About these data: all values are estimated by a machine-learned model of the named method and are neither calculated nor measured. Some random noise has been added.

For an interstitial Al atom at the SiGe(001) face beneath a layer of Zr5Ge3 (remark: an idealized interface), the best-site segregation energy (interface minus semiconductor interior) expected from estimated r2SCAN is -3.1 eV.
Estimated r2SCAN dopant segregation energy for substitutional P at the buried interface of amorphous SiO2-covered Si(001) (remark: an idealized interface; a learned potential made the glass): -0.81 eV.
The table lists the estimated r2SCAN work of separation (relaxed, with the impurity staying on whichever surface gives the lower energy) for the Rh(111)-on-rhombohedral perovskite-type LaAlO3(10-14) interface carrying 2/3 ML of Cl (remark: not checked against measurements) as 0.6 J/m2.
The estimated r2SCAN number for the bulk-to-interface transfer energy (dopant energy at the best interface site minus that in the semiconductor) of an interstitial Zr atom at an interface site in the SrSi/SiGe(110) stack (remark: an idealized interface) is about -2.0 eV.
The predicted binding energy (neutral pair relative to its separate neutral parts, positive if bound) for the first-neighbour pair formed by an adsorbed Co atom and Na occupying one W site in monolayer WSe2, using estimated HSE06, is about 2.8 eV.
Estimated HSE06 | an extra B atom between lattice sites and Cr substituting for Hf on neighbouring sites in monoclinic HfO2 (remark: all defects neutral) | pair binding energy | about 5.2 eV
Our estimated r2SCAN estimate of the interface segregation energy for substitutional Se on the Si site at the buried interface of amorphous Dy2O3-covered SiGe(001) (remark: an idealized interface; a learned potential made the glass) is -1.2 eV.
Evaluating the binding energy (cost of moving the two defects far apart, all species neutral) for the nearest-neighbour pair of the F_N substitutional defect and Ba occupying one B site in cubic BN with estimated HSE06 gives 6.0 eV.
Within the estimated HSE06 approximation, the defect-defect binding energy for the nearest-neighbour pair of the Ta-on-Si substitution and the Na_Si substitutional defect in SiGe, ordered as zinc blende (the real alloy is random) (remark: all defects neutral) takes the value 0.9 eV.
Estimated r2SCAN predicts the relaxed separation energy per unit area for N-ended tungsten carbide-type TaN(10-12) coated with Cu(111), with N at 3.9 atoms per nm² at the boundary (remark: not checked against measurements) to be about 1.1 J/m².
